C3F9Br3P2 (space group P21/c) was studied in ML-r2SCAN+rVV10, where its formation energy equals -1.53 eV/atom.

Au5BiMo (space group P4/mmm) was studied in ML-r2SCAN, where its formation energy equals 0.15 eV/atom.